Formula	Space group	Case	Functional	Result
CsCr6Ge5Te18	P-3m1	-	ML-r²SCAN+rVV10	spin polarisation of current 10 %
Co4Se4ClO16F3	I4_1md, no. 109	at 300 K	ML-r²SCAN+U	frequency below which heat is carried (50%) 47.8 cm-1
Pt2NiIn	P4/mmm	-	ML-r2SCAN	universal anisotropy index 0.46
Cd2Zn2Ge3As4P4	P-1, no. 2	-	ML-HSE06	predicted least direct gap with spin-orbit coupling 1.27 eV